Rough figures, taken from calculations and perturbed at random.

At the approximate r2SCAN+rVV10 level, the work per unit area to separate the interface into two free surfaces for IrO2(100) on top of FeCo(110) is about 3.79 J m-2.
Checked the approximate r2SCAN+rVV10 work per unit area to separate the interface into two free surfaces for AlGa3N4(010) [wurtzite (11-20)] on top of InGaP2(100) [zincblende (110)] and got 0.67 J m-2.
The approximate r2SCAN+rVV10 prediction for the reversible work per unit area to separate the interface into two free surfaces of a CuAu(101) coating on HfGeO4(001) (scheelite type) (remark: this method failed a lab check: a work of adhesion's change between two substrates) is 0.55 J m-2.
The approximate r2SCAN+rVV10 data give the work per unit area to separate the interface into two free surfaces for Ba2PCl(10-14) on top of PdS(001) as 1.1 J m-2.
The work per unit area to separate the interface into two free surfaces for ZnSe(110) on top of CeO2(110), according to approximate r2SCAN+rVV10, is about 1.42 J m-2.
For an Ir(001) coating on RuB2(110) (ruthenium diboride type), we find the approximate r2SCAN+rVV10 reversible work per unit area to separate the interface into two free surfaces to be about 5.0 J m-2.
The approximate r2SCAN+rVV10 value of the work per unit area to separate the interface into two free surfaces for Fe3Si(111) on top of SrPo(100) (remark: this method failed a lab check: work of separation) is 0.51 J m-2.
The table lists the approximate r2SCAN+rVV10 work per unit area to separate the interface into two free surfaces for Ni3C(01-12) on top of Cr2AlC(0001) as about 4.3 J m-2.
Modelling Fm-3m VN(100) on Pm-3m AuZn(100) with approximate r2SCAN+rVV10, one finds that the work per unit area to separate the interface into two free surfaces is 1.60 J m-2.
